- Pm-3m MgAu(110) on a F-43m SiC(110) substrate: ML-r2SCAN+rVV10 (remark: this method failed a lab check) work of separation W_sep 2.27 J m⁻²
- P2_1/m V2O5(001) on a Fd-3m ZnAl2O4(111) substrate: ML-r2SCAN+rVV10 (remark: this method failed a lab check) work of separation W_sep 1.10 J m⁻²
- P6_3/mmc NiAs(10-11) on an Im-3m Fe(100) substrate: ML-r2SCAN+rVV10 (remark: this method failed a lab check) work of separation W_sep 3.51 J m⁻²
- R3m Sb2TeSe2(0001) on an Im-3m W(111) substrate: ML-r2SCAN+rVV10 (remark: this method failed a lab check) work of separation W_sep 2.31 J m⁻²
- C2/m As2Te3(201) on P2/c ZnWO4(110): ML-r2SCAN+rVV10 (remark: this method failed a lab check) work of separation W_sep 0.29 J m⁻²
- P6/mmm La10Si8O3(10-10) on a Pm-3m LaMg(110) substrate: ML-r2SCAN+rVV10 (remark: this method failed a lab check) work of separation W_sep 1.75 J m⁻²
- Fm-3m Rb2Se(111) on Pnma SnS(100): ML-r2SCAN+rVV10 (remark: this method failed a lab check) work of separation W_sep 0.30 J m⁻²
- I4/mmm Sr3Ti2O7(001) on a F-43m InP(110) substrate: ML-r2SCAN+rVV10 (remark: this method failed a lab check) work of separation W_sep 0.65 J m⁻²
- R-3m Bi2Se3(0001) on an I4/mmm Ba2PbO4(112) substrate: ML-r2SCAN+rVV10 (remark: this method failed a lab check) work of separation W_sep 0.48 J m⁻²
- F-43m ZnS(110) on a Pm-3m CoGa(110) substrate: ML-r2SCAN+rVV10 (remark: this method failed a lab check) work of separation W_sep 1.32 J m⁻²
- R-3m NaYS2(10-14) on an Im-3m Nb(110) substrate: ML-r2SCAN+rVV10 (remark: this method failed a lab check) work of separation W_sep 1.60 J m⁻²
- P-3m1 ZrTe2(0001) on a Cmc2_1 Al4CO4(110) substrate: ML-r2SCAN+rVV10 (remark: this method failed a lab check) work of separation W_sep 0.26 J m⁻²
- Im-3 IrSb3(110) on a P-6m2 InSe(0001) substrate: ML-r2SCAN+rVV10 (remark: this method failed a lab check) work of separation W_sep 0.42 J m⁻²
- P63/mmc CuAlO2(10-10) on Fm-3m HfO2(110): ML-r2SCAN+rVV10 (remark: this method failed a lab check) work of separation W_sep 1.26 J m⁻²
- Fm-3m Ni(100) on a F-43m CdSe(110) substrate: ML-r2SCAN+rVV10 (remark: this method failed a lab check) work of separation W_sep 1.97 J m⁻²
- Cmc2_1 Si2N2O(100) on a Pm-3m SrTiO3(110) substrate, fit 2: ML-r2SCAN+rVV10 (remark: this method failed a lab check) work of separation W_sep 3.24 J m⁻²